Surrogate-model predictions

- ferroelectric orthorhombic HfO2, Li-on-Hf substitution in the first coordination shell of the Lu_Hf substitutional defect: surrogate HSE06 binding energy in the neutral charge state 1.06 eV